- antiperovskite BiSr3N(210): ML-DFT (r2SCAN) IP 2.68 eV
- BiYSr2Se5(010) [P-1, triclinic]: ML-DFT (r2SCAN) IP 5.24 eV
- Tm2BaS4(001) [Pnma, orthorhombic]: ML-DFT (r2SCAN) (remark: 4f levels left out) IP 5.88 eV
- Ba4CuAsS3 [P63/mmc], (10-11) surface: ML-DFT (r2SCAN) IP 2.68 eV
- Rb2Sb4O11(01-12) [R-3c, rhombohedral]: ML-DFT (r2SCAN) IP 5.89 eV
- C3H8O6P2Zn(100) [P2_1/c, monoclinic]: ML-r²SCAN+D4 IP 6.67 eV
- SrLi2I4(100) [C2/m, monoclinic]: ML-r²SCAN+rVV10 IP 6.97 eV
- Rb4K15Fr5As8(201) [Cm, monoclinic]: ML-r²SCAN+rVV10 IP 1.72 eV
- V3ScBa2O11(11-1) [P2_1/c, monoclinic]: ML-DFT (r2SCAN) IP 6.83 eV
- ZnLaCsTe3(130) [Cmcm, orthorhombic]: ML-r²SCAN+rVV10 IP 4.71 eV
- Li4YF7 [F-43m], (110) surface: ML-DFT (r2SCAN) IP 8.55 eV
- Mg2BaP2(01-12) [P-3m1, trigonal]: ML-DFT (r2SCAN) IP 3.83 eV
- Be2CaGe3Te6(031) [Imm2, orthorhombic]: ML-r²SCAN+rVV10 IP 4.85 eV
- InBiO3(110) [Pbam, orthorhombic]: ML-DFT (r2SCAN) IP 5.61 eV
- TiGeO4(001) [I4_1/a, tetragonal]: ML-r²SCAN+rVV10 IP 8.03 eV
- UTl2LiSe4(10-1) [P2/m, monoclinic]: ML-r²SCAN+rVV10 IP 4.78 eV